Machine-learning estimates, not calculations

Calculations on the B_Si-Bi_Ge pair in zinc-blende SiGe (space group F-43m) (an ordered alloy) with estimated HSE06 yield a binding energy for E_F pinned at mid-gap of 0.56 eV.
With ML-HSE06, we obtain for a complex of Fe replacing an Al atom and substitutional Ta on the Al sublattice in sapphire (Al2O3) an energy released by the reaction Fe_Al(+1) + Ta_Al(+2) → Fe_Al–Ta_Al(+3) of -0.73 eV.
Calculations on H on Ge's site next to interstitial F in diamond-cubic Ge (space group Fd-3m) with ML-estimated HSE06 yield a binding energy of the -2 complex of 1.24 eV.
Calculations on substitutional Hf on the Zr sublattice paired with Re at a Hf site in HfZrO4 (space group Pc) (an ordered alloy) with ML-estimated HSE06 yield a pair binding energy (Hf_Zr(0) + Re_Hf(-3) → Hf_Zr–Re_Hf(-3)) of 0.33 eV.
With ML-predicted HSE06, we obtain for the first-neighbour pair formed by Mg on the In sublattice and Y occupying one In site in bixbyite In2O3 (space group Ia-3) an energy lowering upon pairing, Mg_In(0) + Y_In(0) → Mg_In–Y_In(0) of 0.1 eV.
Calculations on one N atom in place of a host C atom and the Ba-on-C substitution on neighbouring sites in diamond with ML-estimated HSE06 yield a Fermi-level-dependent binding energy at mid-gap of 4.76 eV.
Calculations on a complex of F in place of one P atom and Se at a P site in zinc-blende InP (space group F-43m) with surrogate HSE06 yield a reaction energy gain for F_P(0) + Se_P(+1) → F_P–Se_P(+1) of 0.48 eV.
Calculations on interstitial Cr next to interstitial Li in polar orthorhombic HfO2 with surrogate HSE06 yield a binding energy for Cr_i(-2) + Li_i(-1) → Cr_i–Li_i(-3) of 0.54 eV.
Calculations on the Ni interstitial immediately neighbouring a single Si atom replacing Ga in wurtzite GaN with estimated HSE06 yield a stabilization energy of the pair in Si_Ga(+1) + Ni_i(+2) → Si_Ga–Ni_i(+3) of -1.25 eV.
Calculations on the La_Hf-Y_Hf pair in hafnon, HfSiO4 with ML-estimated HSE06 yield a binding energy, neutral complex from neutral partners of 0.31 eV.
With surrogate HSE06, we obtain for a nearest-neighbor pair of substitutional Pd on the Si sublattice and a P_Si substitution in diamond cubic Si a binding energy (positive if they attract) (P_Si(+1) + Pd_Si(-1) → P_Si–Pd_Si(0)) of 0.85 eV.
Calculations on substitutional As on the Si site as a nearest neighbour of O substituting for Si in quartz (SiO2) (space group P3221) with ML-HSE06 yield an energy gain upon As_Si(+1) + O_Si(+1) → As_Si–O_Si(+2) of -0.47 eV.
Calculations on one In atom in place of a host Zr atom in the first coordination shell of Si occupying one Zr site in monoclinic ZrO2 (space group P21/c) with ML-HSE06 yield a binding energy associated with In_Zr(-1) + Si_Zr(0) → In_Zr–Si_Zr(-1) of 0.37 eV.
Calculations on a single N atom replacing O next to the O_i defect in β-Ga2O3 with surrogate HSE06 yield an equilibrium binding energy at the host's own trapped hole's level of 0.49 eV.
Calculations on a B atom occupying a La site paired with Lu in place of one La atom in hexagonal La2O3 with ML-estimated HSE06 yield a reaction energy gain for B_La(+1) + Lu_La(0) → B_La–Lu_La(+1) of 0.2 eV.
Calculations on the Hf_B-V_B pair in h-BN (space group P63/mmc) with ML-HSE06 yield a binding energy (positive if they attract) (Fermi level at mid-gap) of 3.52 eV.
With ML-predicted HSE06, we obtain for an extra Zn atom between lattice sites paired with Mn occupying one Zn site at nearest-neighbour distance in wurtzite ZnO (space group P63mc) a binding energy (attraction positive) for Mn_Zn(0) + Zn_i(+2) + e⁻ → Mn_Zn–Zn_i(+1) of 1.11 eV.
Calculations on As on Ga's site next to In on Ga's site in zinc-blende GaAs with estimated HSE06 yield a binding energy (attraction positive) for As_Ga(0) + In_Ga(0) → As_Ga–In_Ga(0) of 0.08 eV.
With estimated HSE06, we obtain for the Ge_Cu-N_O complex in cuprite Cu2O a neutral-state association energy of 2.05 eV.
With ML-estimated HSE06, we obtain for the Be_W-Li_W complex in bulk 2H-WSe2 a defect-pair binding energy for Be_W(0) + Li_W(0) → Be_W–Li_W(0) of 1.59 eV.
With ML-predicted HSE06, we obtain for a complex of substitutional Ni on the Sn sublattice and a V_O vacancy in rutile SnO2 a binding energy (positive if they attract) (between neutral defects) of 4.37 eV.
Calculations on lanthanum replacing a cerium atom next to a V_O vacancy in fluorite CeO2 with ML-predicted HSE06 yield a charge-neutral pair binding energy of 2.78 eV.
Calculations on an extra, interstitial lithium atom beside interstitial iron in 3C-SiC with ML-HSE06 yield a pair binding energy (Fe_i(0) + Li_i(+1) → Fe_i–Li_i(+1)) of 0.33 eV.
Calculations on a nearest-neighbor pair of an extra, interstitial N atom and a Co_i interstitial in alpha-quartz GeO2 (space group P3121) with ML-HSE06 yield a binding energy for E_F pinned at the conduction band's bottom of 1.88 eV.
With ML-estimated HSE06, we obtain for the As_Se-Co_i pair in zinc-blende ZnSe a binding energy (positive if they attract) (between neutral defects) of 2.62 eV.
With ML-HSE06, we obtain for In on Mo's site next to interstitial O in 2H-MoS2 (space group P63/mmc) a pair binding energy for a Fermi level at the conduction band's bottom of -0.08 eV.
With ML-estimated HSE06, we obtain for Mn at a site normally held by In with the W_Zn substitutional defect as its nearest neighbour in InGaZnO4 (space group P2/m) (an ordered alloy) a binding energy with the Fermi level at mid-gap of 0.1 eV.
With ML-predicted HSE06, we obtain for Sn on In's site next to interstitial Ni in CuAu-I ordered InGaAs2 (space group P-4m2) (an ordered alloy) a binding energy of the +1 complex of 0.06 eV.
With ML-estimated HSE06, we obtain for C on Si's site next to Ca on Si's site in β-Si3N4 a binding energy (positive if they attract) (Fermi level at mid-gap) of 1.1 eV.
Calculations on Zn on Y's site next to interstitial Cl in bixbyite Y2O3 with ML-HSE06 yield a charge-neutral pair binding energy of 2.15 eV.
Calculations on arsenic substituting for fluorine paired with a lithium atom at an interstitial site in fluorite CaF2 with ML-estimated HSE06 yield a E_B (neutral) of 5.16 eV.
With ML-estimated HSE06, we obtain for a complex of a silicon vacancy and a nickel interstitial in zircon, ZrSiO4 a stabilization energy of the pair in v_Si(-1) + Ni_i(+2) → v_Si–Ni_i(+1) of 3.79 eV.